Task: estimate the ML model of a dielectric-dependent hybrid + spin-orbit coupling result for the BaHf$_{0.5}$Ge$_{0.5}$O$_{3}$/LaSc$_{0.5}$Lu$_{0.5}$O$_{3}$ heterojunction (substrate: SrZrO$_{3}$(001)) (remark: this method failed a lab check).
Answer: electron barrier from the first layer into the second 0.74 eV

Q: What does ML-DFT-r2SCAN give for triclinic TaCuGePt$_{6}$O$_{14}$ in P1?
A: The shear modulus is 71 GPa.

Task: estimate the ML model of a dielectric-dependent hybrid + spin-orbit coupling result for the β-AlGaO$_{3}$/β-(In$_{0.125}$Ga$_{0.875}$)$_{2}$O$_{3}$ heterojunction (substrate: β-Al$_{1.25}$In$_{0.25}$Ga$_{0.5}$O$_{3}$(001)) (remark: this method failed a lab check).
Answer: electron barrier from the first layer into the second -1.14 eV

Task: estimate the ML-r2SCAN+rVV10 with HSE06 band edges result for monolayer GeS on PtTe2 (remark: this method failed a lab check).
Answer: electron barrier 1.18 eV

Task: estimate the ML-DFT-HSE06 result for monoclinic Ac$_{3}$Tc$_{2}$Bi$_{3}$O$_{14}$ in Cm.
Answer: predicted band gap 1.36 eV

Task: estimate the ML-DFT-r2SCAN result for TiO_x-inserted amorphous SiO$_{2}$/HfO$_{2}$ at a cation dose of 10.9×10¹⁴ cm⁻² (remark: a learned potential made the glass; this method failed a lab check; the HfO2 is largely crystalline).
Answer: threshold shift -0.090 V

Q: What does ML-HSE06 + spin-orbit coupling give for the indium phosphide/Cd$_{0.375}$Mg$_{0.625}$S$_{0.125}$Se$_{0.875}$ heterojunction (substrate: CdS(001)) (remark: this method failed a lab check)?
A: The electron barrier from the first layer into the second is 0.31 eV.

Task: estimate the ML-r2SCAN+rVV10 with HSE06 band edges result for a film of fcc gold(110) on trigonal hafnium disulfide (0001) (remark: this method failed a lab check).
Answer: electron barrier 0.24 eV

Task: estimate the ML-r2SCAN+rVV10 with HSE06 band edges result for the copper(111)–magnesium silicon nitride (010) interface.
Answer: electron barrier 2.96 eV

Q: What does ML-r2SCAN+rVV10 give for a-Ga–Ge–Te–Se (12 at.% Ga, 36 at.% Ge, 19 at.% Te and 33 at.% Se) (remark: a learned potential made the glass)?
A: The density is 5.04 g/cm³.

Task: estimate the ML-DFT-r2SCAN result for rhombohedral La$_{2}$Ni$_{3}$Zn in R-3m.
Answer: bulk modulus 94 GPa

Q: What does ML-r2SCAN+rVV10 give for AgLa3Y3Al3Se14 in P3?
A: The bulk modulus is 57 GPa.

Q: What does ML-DFT-r2SCAN give for a-InSiZnO$_{x}$ (In:Si:Zn = 50:29:21) (remark: a learned potential made the glass)?
A: The static dielectric constant is 11.6.

Q: What does ML-HSE06 + spin-orbit coupling give for the zinc telluride/CdSSe (18.75% Se) heterojunction (substrate: In$_{0.375}$Ga$_{0.625}$As(110)) (remark: this method failed a lab check)?
A: The hole barrier from the first layer into the second is 1.38 eV.

Q: What does ML-DFT-r2SCAN give for the (110) surface of tetragonal Hf$_{5}$As$_{4}$ in I4/m?
A: The work function is 3.70 eV.

Q: What does an ML model of a dielectric-dependent hybrid + spin-orbit coupling give for the β-(Al$_{0.25}$Ga$_{0.75}$)$_{2}$O$_{3}$/β-Al$_{0.5}$In$_{0.5}$GaO$_{3}$ heterojunction (substrate: β-Al$_{0.25}$Ga$_{1.75}$O$_{3}$(010)) (remark: this method failed a lab check)?
A: The hole barrier from the first layer into the second is -0.17 eV.